Within ML-r2SCAN+rVV10, FrKPtS3 in C2/c is found to have a hole effective mass of 2.01 m₀.
AgTl3Hf2S6 in C2/m was studied in ML-r2SCAN+rVV10, where its hole effective mass equals 0.46 m₀.